Estimated by a model fitted to DFT

a film of ZrTe3(10-1) [P2_1/m] on SiC2N4(110) [Pn-3m] was studied in surrogate r2SCAN+rVV10 (remark: this method failed a lab check: work of separation), where its work of separation equals 0.3 J/m².
Within surrogate r2SCAN+rVV10, Al3Sc(111) on NbC(001) (rock salt structure) (remark: this method has passed no lab check, and failed one on pairs that react) is found to have a work of separation of 2.1 J/m².